NiS2Ti2N2 in C2/m, monoclinic was studied in ML-r2SCAN+rVV10 and HSE06, where its static dielectric constant equals 42.5.

Within ML-r2SCAN+D4, NbO(PO4) in P41212 is found to have a static dielectric constant of 14.1.

Within ML-r2SCAN, with HSE06's ε∞, NaBrO2 in P21/c, monoclinic is found to have a static dielectric constant of 5.68.

Within ML-r2SCAN+U and HSE06, BiMnNaO4 in P-1, triclinic is found to have a static dielectric constant of 18.5.

Within ML-r2SCAN and r2SCAN+rVV10, KSbTe2 in C2/c, monoclinic is found to have a static dielectric constant of 18.8.

Within ML-r²SCAN, Zn2SrSi2O7 in Cmcm, orthorhombic is found to have a static dielectric constant of 8.3.

Within ML-r2SCAN+rVV10 and HSE06, Zr3Ba4S10 in P21/c, monoclinic is found to have a static dielectric constant of 49.1.

C15H17NO in P21, monoclinic was studied in ML-HSE06, where its static dielectric constant equals 3.63.

Within ML-r²SCAN, AlSb in Pm-3n is found to have a static dielectric constant of 9.2.

Li2GeF6 in P321, trigonal was studied in ML-r²SCAN, where its static dielectric constant equals 6.19.

Within ML-HSEsol, Ti2Cd3O7 in Cmc21, orthorhombic is found to have a static dielectric constant of 85.

Within ML-HSEsol, Ge19S22 in Amm2, orthorhombic is found to have a static dielectric constant of 19.9.

Within ML-r²SCAN, V2Ba3SiO11 in P1, triclinic is found to have a static dielectric constant of 10.8.

Within ML-r2SCAN and r2SCAN+rVV10, WTeSe3 in Pna21, orthorhombic is found to have a static dielectric constant of 14.8.

Ag3KO2 in Ibam, orthorhombic was studied in ML-r²SCAN, where its static dielectric constant equals 8.3.

Be2HgO3 in Cmc21, orthorhombic was studied in ML-r2SCAN and r2SCAN+rVV10, where its static dielectric constant equals 14.1.

GeBrCl in R3m, rhombohedral was studied in ML-r2SCAN+D4, where its static dielectric constant equals 25.6.

Within ML-r2SCAN0, Ca(MoO3)2·H2O in P21/c, monoclinic is found to have a static dielectric constant of 9.1.

Y4N2Te2Se in C2/m, monoclinic was studied in ML-r2SCAN and r2SCAN+rVV10, where its static dielectric constant equals 16.6.

Within ML-r²SCAN, Na2S2O7 in P-1, triclinic is found to have a static dielectric constant of 5.91.

PtCa6O8 in Fm-3m, cubic was studied in ML-r²SCAN, where its static dielectric constant equals 10.6.

TiScLi2O4 in Imm2, orthorhombic was studied in ML-r2SCAN+U and HSE06, where its static dielectric constant equals 20.7.

GaGe2B3O10 in Cc, monoclinic was studied in ML-r²SCAN, where its static dielectric constant equals 6.7.

Co3CaS2ClF12 in P-1, triclinic was studied in ML-r2SCAN+U and HSE06, where its static dielectric constant equals 5.35.